Estimated by a model fitted to DFT

[ML-estimated r2SCAN+rVV10] Os (0001) (P6_3/mmc)/MnGa (001) (P4/mmm) interface: work of separation = 4.98 J/m^2
[ML-estimated r2SCAN+rVV10] Pnma Ca2GeO4(010) on P21 HfZrO4(10-2) [ferroelectric hafnia (210)]: work of separation = 2.33 J/m^2
[ML-estimated r2SCAN+rVV10] WC (10-10) (P-6m2)/InI (010) (Cmcm) interface (remark: this method failed a lab check: work of separation): work of separation = 0.83 J/m^2
[ML-estimated r2SCAN+rVV10] Hf3Al3C5 (0001) (P6_3/mmc)/ZrRh3 (111) (Pm-3m) interface: work of separation = 4.34 J/m^2
[ML-estimated r2SCAN+rVV10] VTc (110) (Pm-3m)/CuInO2 (11-20) (R-3m) interface (remark: this method failed a lab check: work of separation): work of separation = 2.41 J/m^2
[ML-estimated r2SCAN+rVV10] AlF3 (0001) (R-3c)/SrCaGe (001) (Pnma) interface: work of separation = 1.62 J/m^2
[ML-estimated r2SCAN+rVV10] Na (110) coating on ZrN (001) (remark: this method has passed no lab check, and failed one on pairs that react): work of separation = 0.74 J/m^2
[ML-estimated r2SCAN+rVV10] R-3c InF3(0001) on Cmcm Ca3VN3(010): work of separation = 1.95 J/m^2
[ML-estimated r2SCAN+rVV10] Ni3S2 (01-12) (R32)/Au2O3 (110) (Fdd2) interface (remark: this method failed a lab check: work of separation): work of separation = 3.5 J/m^2
[ML-estimated r2SCAN+rVV10] Pm-3m Ti3AlN(111) on P63/mmc BN(0001) (remark: this method failed a lab check: work of separation): work of separation = 0.39 J/m^2
[ML-estimated r2SCAN+rVV10] Cd(0001) on MgB-ended MgB2(10−14) (aluminium diboride structure) (remark: this method has passed no lab check, and failed one on pairs that react): work of separation = 1.38 J/m^2
[ML-estimated r2SCAN+rVV10] YGa2 (10-11) (P6/mmm)/KCuO2 (010) (Cmcm) interface (remark: this method failed a lab check: work of separation): work of separation = 0.43 J/m^2